monoclinic C16H14N2OTe2 (C2) | ML-r²SCAN+rVV10 | conduction-band effective mass 3.7 m0